Learned estimates of DFT results for possibly hypothetical materials (not calculations):

SrPdPtGa2 in P4/mmm
functional: ML-r2SCAN
imaginary dielectric function ε2 (interband only) at 0.5 eV: 59